Values estimated by a neural network for materials that may not exist (not first-principles results).

[ML-r²SCAN+rVV10] amorphous Hf0.71Sr0.29O1.71 (remark: a learned potential made the glass): Young's modulus = 108 GPa
[ML-r²SCAN+rVV10] 1T-TaS2–ML PtTe2 interface: unrelaxed work of separation = 0.32 J/m²